Estimated by a model fitted to DFT

With ML-predicted r2SCAN+rVV10, we obtain for the barium germanate (001) (P2_12_12_1)/barium antimonate (11-20) (P-31m) interface an interfacial work of separation of 1 J m-2.

With ML-predicted r2SCAN+rVV10, we obtain for I4/mcm Ta5Si3(101) on Pmn21 WTe2(001) an interfacial work of separation of 1.5 J m-2.

Calculations on the Cu6Sn5(001) (C2/c)/HoTl(110) (Pm-3m) interface with ML-predicted r2SCAN+rVV10 yield an interfacial work of separation of 2.2 J m-2.

Calculations on the gallium(III) selenide (010) (Cc)/SrN2O6(110) (Pa-3) interface with ML-predicted r2SCAN+rVV10 yield an interfacial work of separation of 0.4 J m-2.

Calculations on the silver(100) (Fm-3m)/ditantalum boride (001) (I4/mcm) interface with ML-predicted r2SCAN+rVV10 yield an interfacial work of separation of 3.3 J m-2.

With ML-predicted r2SCAN+rVV10, we obtain for the barium calcium tungstate (101) (I4/m)/RbErO2(0001) (R-3m) interface an interfacial work of separation of 0.9 J m-2.

Calculations on the zirconium ditelluride (0001) (P-3m1)/barium zinc oxysulfide (011) (Cmcm) interface with ML-predicted r2SCAN+rVV10 (remark: this method failed a lab check: work of separation) yield an interfacial work of separation of 0.4 J m-2.

Calculations on the HfW2(110) (Fd-3m)/silicon carbide (110) (F-43m) interface with ML-predicted r2SCAN+rVV10 (remark: this method failed a lab check: work of separation) yield an interfacial work of separation of 4.8 J m-2.

With ML-predicted r2SCAN+rVV10, we obtain for the SrMg2Sb2(10-11) (P-3m1)/calcium telluride (100) (Fm-3m) interface an interfacial work of separation of 0.7 J m-2.

Calculations on the VTc(110) (Pm-3m)/nickel disilicide (110) (Fm-3m) interface with ML-predicted r2SCAN+rVV10 yield an interfacial work of separation of 4.3 J m-2.

With ML-predicted r2SCAN+rVV10, we obtain for Fm-3m Al(111) on R3m KNO3(11-20) (remark: this method failed a lab check: work of separation) an interfacial work of separation of 0.7 J m-2.

Calculations on the ruthenium monosilicide (110) (P2_13)/gallium nitride (100) (F-43m) interface with ML-predicted r2SCAN+rVV10 yield an interfacial work of separation of 3.9 J m-2.

With ML-predicted r2SCAN+rVV10, we obtain for Cmcm DyCl3(001) on C2221 BaNb2O6(001) an interfacial work of separation of 0.4 J m-2.

With ML-predicted r2SCAN+rVV10, we obtain for the nickel monoboride (010) (Cmcm)/cesium fluoride (100) (Fm-3m) interface (remark: this method failed a lab check: work of separation) an interfacial work of separation of 0.3 J m-2.

With ML-predicted r2SCAN+rVV10, we obtain for the Ti2AlN(10-10) (P6_3/mmc)/molybdenum diphosphide (010) (Cmc2_1) interface an interfacial work of separation of 1.8 J m-2.

Calculations on F-43m GaAs(111)B on R-3m RbLuSe2(0001) with ML-predicted r2SCAN+rVV10 yield an interfacial work of separation of 0.5 J m-2.